orthorhombic Ga4B6O15 [Pmn21, No. 31]
functional: ML-DFT-r2SCAN
effective mass of a hole (m*h): 9 m0

monoclinic KCoTiS3 [P21/m, No. 11]
functional: ML-DFT-r2SCAN
effective mass of a hole (m*h): 4 m0

rhombohedral Ba8LaY3Fe12O32 [R-3m, No. 166]
functional: ML-r²SCAN+U
effective mass of a hole (m*h): 2.5 m0

C10H18CuN4O14P4 [P-1]
functional: ML-r²SCAN+rVV10
effective mass of a hole (m*h): 18 m0

ZnFeMnO4 [Imma]
functional: ML-r²SCAN+U
effective mass of a hole (m*h): 1.6 m0

tetragonal Cu2AlBS4 [I-4, No. 82]
functional: ML-DFT-r2SCAN
effective mass of a hole (m*h): 1.4 m0

trigonal LaClBrF [P3121, No. 152]
functional: ML-r²SCAN+rVV10
effective mass of a hole (m*h): 2.5 m0

monoclinic TlSrPSe4 [P21/m, No. 11]
functional: ML-r²SCAN+rVV10
effective mass of a hole (m*h): 0.9 m0

monoclinic MgSn(PO4)2 [C2/c, No. 15]
functional: ML-DFT-r2SCAN
effective mass of a hole (m*h): 3 m0

Mn5VCd2Br16 [Cc]
functional: ML-r²SCAN+U+rVV10
effective mass of a hole (m*h): 11 m0

monoclinic NaTc2Pb3O6F2 [C2/m, No. 12]
functional: ML-DFT-r2SCAN
effective mass of a hole (m*h): 4 m0

triclinic Cs2PaUS6 [P-1, No. 2]
functional: ML-r²SCAN+rVV10
effective mass of a hole (m*h): 2.3 m0

orthorhombic Cs2Rb3MoO3F5 [C222, No. 21]
functional: ML-DFT-r2SCAN
effective mass of a hole (m*h): 11 m0

CsNa2YInCl7 [Pbca]
functional: ML-r²SCAN+rVV10
effective mass of a hole (m*h): 5 m0

trigonal Te3As7PS5 [P-31m, No. 162]
functional: ML-r²SCAN+rVV10
effective mass of a hole (m*h): 0.29 m0

triclinic RbGe2VCl8 [P-1, No. 2]
functional: ML-r²SCAN+U+rVV10
effective mass of a hole (m*h): 4 m0

orthorhombic Ba3Ge4Te [Pnma, No. 62]
functional: ML-r²SCAN+rVV10
effective mass of a hole (m*h): 0.8 m0

Hf2ZrP3O12F3 [C2/m]
functional: ML-DFT-r2SCAN
effective mass of a hole (m*h): 5 m0

tetragonal Ti2Si63 [P42/mnm, No. 136]
functional: ML-HSE06 + spin-orbit coupling
effective mass of a hole (m*h): 0.5 m0

trigonal CeMnBr6 [P-31m, No. 162]
functional: ML-r²SCAN+U+rVV10
effective mass of a hole (m*h): 3 m0

orthorhombic SrMg2MoN4 [Pbca, No. 61]
functional: ML-DFT-r2SCAN
effective mass of a hole (m*h): 3 m0

monoclinic NdYTm3Nb3S12 [P21/m, No. 11]
functional: ML-DFT-r2SCAN
effective mass of a hole (m*h): 1.2 m0

monoclinic Ca2WO5 [C2/c, No. 15]
functional: ML-DFT-r2SCAN
effective mass of a hole (m*h): 4 m0

rhombohedral Ca2SnI3 [R-3m, No. 166]
functional: ML-r²SCAN+rVV10
effective mass of a hole (m*h): 0.8 m0

triclinic K2C5O9F8 [P-1, No. 2]
functional: ML-DFT-r2SCAN
effective mass of a hole (m*h): 23 m0

orthorhombic Ca9NbSi2C2N13 [Cmcm, No. 63]
functional: ML-DFT-r2SCAN
effective mass of a hole (m*h): 1.8 m0

rhombohedral C6H4GeNO2 [R-3, No. 148]
functional: ML-r²SCAN+rVV10
effective mass of a hole (m*h): 5 m0

triclinic Na4BiIn3S8 [P-1, No. 2]
functional: ML-DFT-r2SCAN
effective mass of a hole (m*h): 1.2 m0

rhombohedral Ge10H15N3O8 [R-3m, No. 166]
functional: ML-r²SCAN+rVV10
effective mass of a hole (m*h): 5 m0

triclinic C15H15FN4O4 [P-1, No. 2]
functional: ML-r²SCAN+rVV10
effective mass of a hole (m*h): 12 m0

monoclinic Mg4NpN4 [C2/m, No. 12]
functional: ML-DFT-r2SCAN
effective mass of a hole (m*h): 2.4 m0

Ta2NBr8 [P-1]
functional: ML-r²SCAN+U+rVV10
effective mass of a hole (m*h): 6 m0